Neural-network predictions for possibly hypothetical materials (not first-principles results)

orthorhombic ordered MgTe0.6Se0.4 (space group Cmce), native selenium interstitial (Se(i)), in the growth that favours it most by ML-r2SCAN with HSE06 band edges (remark: further charges may be stable) -> formation energy at the VBM for charge state 0 1.97 eV
rhombohedral In4P4SZn (space group R3m), vacancy on the zinc sublattice (VZn), in the growth that favours it most by ML-r2SCAN with HSE06 band edges (remark: further charges may be stable) -> formation energy at the VBM for charge state 0 2.16 eV